# Estimates from a network trained on simulations (not calculations)

With ML-r2SCAN meta-GGA, we obtain for monoclinic intermetallic Mo4La3Ir2 [No. 12] a largest principal plasma frequency of 3.33 eV.
With ML-r2SCAN meta-GGA, we obtain for hexagonal Pr2Zn2In2GePt2 [No. 174] an elastic constant C11 of 146 GPa.
With ML-r2SCAN+rVV10, we obtain for triclinic rubidium terbium scandium sulfide Rb3TbSc2S6 [No. 2] (at 300 kelvin) a phononic thermal diffusivity of 1.39 mm²/s.
Calculations on Ga3AlN4 [I-42m] (at 300 K) with ML-r2SCAN meta-GGA yield a frequency at 90% cumulative lattice thermal conductivity of 202 1/cm.
With ML-r2SCAN meta-GGA, we obtain for orthorhombic intermetallic Ca2Mg2MnIr9 [No. 47] an interband ε_2 at 3 eV of 14.5.
Calculations on Mg7Ge3Bi7Mo2Se21O12 [P1] with ML-r2SCAN meta-GGA yield an effective mass of the electron polaron of 1.66 m0.
Calculations on TiPtF8 [Pcca] with ML-r2SCAN+rVV10 shifted to the HSE06 gap yield a predicted absorption edge offset above E_g of 0.171 eV.
With ML-r2SCAN shifted to the HSE06 gap, we obtain for triclinic Dy6Cu2SiGeS14 [No. 1] a birefringence Δn at 589 nm of 0.060.
Calculations on cubic intermetallic Sc3Ni6Al2 [No. 229] with ML-r2SCAN meta-GGA yield an interband ε_2 at 1.25 eV of 37.4.
Calculations on a titanium aluminide (101) coating on Mg-terminated potassium magnesium fluoride (001) with ML-r2SCAN+rVV10 yield a metal–substrate distance of 2.27 Å.
With ML-r2SCAN+rVV10, we obtain for orthorhombic strontium zinc oxide (001)/rhombohedral KTbS2 (10-14) a minimum interfacial distance of 2.19 Å.
Calculations on orthorhombic intermetallic Ca2Au9Zn2Sn [No. 21] with ML-r2SCAN meta-GGA yield a product of resistivity and mean free path of 17.8 ×10⁻¹⁶ Ω m².
Calculations on YSeF [C2/m] with ML-r2SCAN+rVV10 yield an elastic constant C13 of 41 GPa.
Calculations on orthorhombic intermetallic Rh2AlSn [No. 63] with ML-r2SCAN meta-GGA yield a minimum reflectance of the dip of 39.4 %.
Calculations on cubic chromium zinc antimonide CrZnSb [No. 216] with ML-r2SCAN meta-GGA yield a transport spin polarization of 18 %.
With ML-r2SCAN meta-GGA, we obtain for hexagonal RaAl(RhO3)F2 [No. 190] a hole eff. mass (c direction) of 8.0 m0.